These notes report only estimates from a machine-learned model of what the named methods would give, not calculations or measurements. Some random noise has been added.

Density functional theory with estimated DFT (r2SCAN) puts the minimum segregation energy (interface minus semiconductor interior, at the most favourable site) for a substitutional Se atom at an interface site in the Lu5Si3 (relaxed from COD 7222809)/Si(100) stack (remark: an idealized interface) at -2.99 eV.
Within the estimated DFT (r2SCAN) approximation, the interfacial segregation energy for an interstitial Sc atom sitting between the TaC film and the SiGe(100) surface (remark: an idealized interface) takes the value -2.7 eV.
Turning to the Hf_i defect where Er5Si3 meets Si(111) (remark: an idealized interface), the estimated DFT (r2SCAN) interface segregation energy (referenced to the dopant inside the semiconductor, negative if the best interface site attracts it) amounts to about -2.1 eV.
Using estimated DFT (r2SCAN), we find that the interfacial segregation energy for one Fe atom in an interstitial position at the boundary between Ge(111) and a film of Bi (remark: an idealized interface) is -1.09 eV.
For an interface between Mo and SiGe(110) containing one Cu atom in an interstitial position (remark: an idealized interface), we find the estimated DFT (r2SCAN) segregation energy (best interface site versus semiconductor bulk, negative values favour pile-up) to be -2.1 eV.
Density functional theory with estimated DFT (r2SCAN) puts the bulk-to-interface segregation energy for Al on a host lattice site at the junction of Yb and Si(110) (remark: an idealized interface) at -1.1 eV.
Estimated DFT (r2SCAN) puts the best-site segregation energy for the S_Si substitutional defect at an interface site in the Rh2Sn/Si(111) stack (remark: an idealized interface) at -1.6 eV.
